Estimates, from a fitted model

Table. ML-estimated room-temperature resistivity [μΩ cm].
NdRh₂P, 80
ErP₀.₅As₀.₅, 64
Zr₁.₂Sc₄.₈C₅, 90
BrIn₃, 37
Nb₃Sb₇, 80
ZrPtIn, 100
Li₂MgFe₂N₂, 130
YSiOs₃, 120
ZnIr, 9
Nb₃O, 62
CeZrAl₃, 57
Mn₅SiPd₂, 120
V₇B₄C₄ (#71), 27
TbBe₁₃, 19
NbC₀.₈₇₄₂B₀.₀₅₅₈, 61
PSb, 80
Sn4As2.94P0.06, 37